Rough figures, taken from calculations and perturbed at random

approximate HSE06 predicts that the Sn–P complex (Sn_Si–P_Si) in low quartz (silicon(IV) oxide) has a pairing energy (positive if bound) for (P_Si-Sn_Si)⁺¹ formed from P_Si⁺¹ + Sn_Si⁰ of 0.53 eV.

approximate HSE06 predicts that the F–P complex (Fᵢ–P_C) in 4H-carborundum has a pairing energy (positive if bound) for neutral defects of 4.01 eV.

approximate HSE06 gives the Ti–Si complex (Ti_Hf–Si_Hf) in hafnium(IV) oxide in Pca2₁ (remark: the host may rearrange around Si_Hf–Ti_Hf(+2)) a pairing energy (positive if bound) for (Si_Hf-Ti_Hf)⁺² formed from Si_Hf⁺¹ + Ti_Hf⁺¹ of 0.63 eV.

approximate HSE06 gives Te on As's site next to a vacancy of Ga in zinc-blende GaAs in F-43m (remark: v_Ga can rearrange into a lower defect) a pairing energy (positive if bound) for neutral defects of 1.74 eV.

approximate HSE06 predicts that the Al–Al complex (Al_Zr–Al_Hf) in ordered Hf₀.₅Zr₀.₅O₂ in Pc (ordered alloy) has a pairing energy (positive if bound) for (Al_Hf-Al_Zr)⁻² formed from Al_Hf⁻¹ + Al_Zr⁻¹ of -0.16 eV.

approximate HSE06 gives the H–Ta complex (Hᵢ–Ta_W) in 2H-tungsten(IV) selenide in P6₃/mmc a pairing energy (positive if bound) for (Ta_W-Hᵢ)⁰ formed from Ta_W⁻¹ + Hᵢ⁺¹ of 0.53 eV.

approximate HSE06 predicts that the O–O complex (O_C–O_C) in cubic diamond (carbon) has a pairing energy (positive if bound) for (O_C-O_C)⁻¹ formed from O_C⁻¹ + O_C⁰ of 4.76 eV.

approximate HSE06 predicts that the Y–Mg complex (Y_Al–Mg_Al) in sapphire (aluminum(III) oxide) has a pairing energy (positive if bound) for (Mg_Al-Y_Al)⁺¹ formed from Mg_Al⁰ + Y_Al⁺¹ of 0.51 eV.